To the reader: each result here is what a machine-learned model estimates the named functional would give, not a calculation or measurement. Some random noise has been added.

Result for Cu at an interstitial site at the buried interface of Be-covered Si(110) (remark: an idealized interface), ML-estimated r2SCAN level, energy of segregation (dopant at the optimal interface site minus dopant in the semiconductor): -1.44 eV.
Checked the ML-estimated HSE06 complex binding energy (sum of the two neutral formation energies minus that of the neutral pair) for a complex of Na occupying one Mo site and Ta substituting for Mo at nearest-neighbour separation in monolayer MoS2 and got about 1.2 eV.
We report the ML-estimated r2SCAN dopant segregation energy (best interface site relative to the semiconductor interior, negative if the interface is preferred) for the YPt3/Ge(110) heterointerface hosting a single Ti interstitial (remark: an idealized interface) as -2.1 eV.
If you need the interfacial dopant segregation energy for one Ta atom in an interstitial position at the interface of NiZn on Si(001) (remark: an idealized interface), ML-estimated r2SCAN gives about -2.13 eV.
The entry for the interface between Rh(111) and tetragonal zirconia-type HfO2(001) containing B impurities at 1.2e15 cm⁻² (remark: not checked against measurements) records the ML-estimated r2SCAN interfacial work of separation as 1.6 J/m2.
The value we adopt for the ML-estimated HSE06 pairwise binding energy of the nearest-neighbour pair of Sn occupying one B site and W at an interstitial site in zinc-blende BAs (remark: all defects neutral) is about -0.5 eV.
The relaxed adhesion energy (work per area to split the interface, minimized over which surface keeps the impurity) for the W(110)/X2 oxyorthosilicate-type Y2SiO5(-111) interface after the addition of 7.9 atoms/nm² of Al (remark: this method failed a lab check: a work of adhesion's change between two substrates), according to ML-estimated r2SCAN+rVV10, is about 2.0 J/m2.
If ML-estimated r2SCAN is used for the interface between Ir(111) and A-type sesquioxide-type La2O3(0001) containing Al at a coverage of 1/3 ML (remark: not checked against measurements), the resulting relaxed work of separation is 2.1 J/m2.
For the neutral-pair binding energy (positive when the pair is more stable than its separate neutral parts) for Bi on the Hf sublattice next to a single Br atom replacing O in monoclinic HfO2, the ML-estimated HSE06 value is 2.1 eV.
